Properties predicted by machine learning for real and hypothetical materials (not simulated directly)

Crystal & Space group & Functional & Electron effective mass m* [m_0] \\
\hline
Ce₃Pa₂AsO₁₂ & No. 15 & ML-r2SCAN & 36 \\
RbBr & Pm-3m & ML-r2SCAN+rVV10 & 0.33 \\
ScInSeS & No. 160 & ML-r2SCAN & 0.78 \\
NaAgTc₂O₈ & No. 12 & ML-r2SCAN+rVV10 & 3.1 \\
Cs2RbUSe4 & P2/m & ML-r2SCAN+rVV10 & 6.1 \\
H₂₂C₃₁Br₄N₂O₆ & No. 149 & ML-r2SCAN+rVV10 & 9.3 \\
Rb₂BrF & No. 129 & ML-r2SCAN+rVV10 & 0.43 \\
K2Ru(NO)(NO2)2Br3 & P21/m & ML-r2SCAN & 4.2 \\